Surrogate-model predictions

ML-r²SCAN+rVV10 gives the B1 MgO(100)/tetragonal CaHCl(001) interface a work of separation of 0.27 J m⁻². ML-r²SCAN+rVV10 gives the palmierite-type Sr3V2O8(01-12)/orthorhombic Sb2S3(100) interface a work of separation of 0.41 J m⁻². ML-r²SCAN+rVV10 predicts that the tetragonal Ca2ZnN2(110)/zircon-type CaCrO4(100) interface has a work of separation of 0.62 J m⁻². ML-r²SCAN+rVV10 predicts that the D019 Ti3Al(20-21)/3C-Ag(110) interface has a work of separation of 2.73 J m⁻². ML-r²SCAN+rVV10 gives Pm-3m HoRh(110) on Pm-3m NiAl(110) a work of separation of 2.97 J m⁻². ML-r²SCAN+rVV10 gives the hexagonal WC(10-11)/orthorhombic NbB(111) interface a work of separation of 5.67 J m⁻². ML-r²SCAN+rVV10 gives the hexagonal Cd(0001)/tetragonal Hf3Si2(111) interface a work of separation of 2.14 J m⁻². ML-r²SCAN+rVV10 gives Fm-3m Cu(110) on Pm-3n V3Ge(100) a work of separation of 3.57 J m⁻². ML-r²SCAN+rVV10 gives the hexagonal NbN(10-12)/monoclinic BaBiO3(111) interface (remark: this method failed a lab check: work of separation) a work of separation of 4.18 J m⁻². ML-r²SCAN+rVV10 predicts that the CuAu-I-type MnPt(101)/orthorhombic GdScO3(110) interface (remark: this method failed a lab check: work of separation) has a work of separation of 1.49 J m⁻². ML-r²SCAN+rVV10 predicts that the cubic Laves phase MgCu2(100)/MgAgAs-type HoAuSn(110) interface (remark: this method failed a lab check: work of separation) has a work of separation of 2.27 J m⁻². ML-r²SCAN+rVV10 predicts that the cubic FeRh(100)/rutile-type IrO2(110) interface has a work of separation of 4.52 J m⁻². ML-r²SCAN+rVV10 gives the orthorhombic LaGaO3(001)/cubic ZnAl2O4(110) interface a work of separation of 3.03 J m⁻². ML-r²SCAN+rVV10 predicts that the C11b TaNi2(110)/orthorhombic ThSe2(001) interface (remark: this method failed a lab check: work of separation) has a work of separation of 2.14 J m⁻². ML-r²SCAN+rVV10 predicts that Fm-3m Al(111) on Cmcm CrB(010) has a work of separation of 4.28 J m⁻². ML-r²SCAN+rVV10 predicts that a Pt(001)/Li3PO4(110) (lithiophosphate type) stack (remark: this method failed a lab check: a work of adhesion's change between two substrates) has a work of separation of 0.65 J m⁻². ML-r²SCAN+rVV10 predicts that P63mc MoN(10-10) on Fm-3m Co(100) has a work of separation of 4.04 J m⁻². ML-r²SCAN+rVV10 gives C2/m NbSb2(20-1) on R-3c Cr2O3(01-12) (remark: this method failed a lab check: work of separation) a work of separation of 1.09 J m⁻². ML-r²SCAN+rVV10 gives the cubic Pd3Sn(100)/hexagonal BeO(10-10) interface (remark: this method failed a lab check: work of separation) a work of separation of 1.19 J m⁻². ML-r²SCAN+rVV10 predicts that a Ca(111)/LaB6(111) (calcium hexaboride type) stack (remark: this method has passed no lab check, and failed one on pairs that react) has a work of separation of 1.63 J m⁻². ML-r²SCAN+rVV10 predicts that the tetragonal Pt2Si(112)/orthorhombic Sr2Nb2O7(010) interface (remark: this method failed a lab check: work of separation) has a work of separation of 0.68 J m⁻². ML-r²SCAN+rVV10 predicts that C2/m TaAs2(10-1) on P3121 BeF2(10-11) (remark: this method failed a lab check: work of separation) has a work of separation of 0.46 J m⁻². ML-r²SCAN+rVV10 gives P42/mnm Ti2N(111) on P21/c Pd7Se2(001) a work of separation of 3.78 J m⁻². ML-r²SCAN+rVV10 gives the rhombohedral LaCuO2(01-12)/orthorhombic MgB4(101) interface a work of separation of 1.61 J m⁻².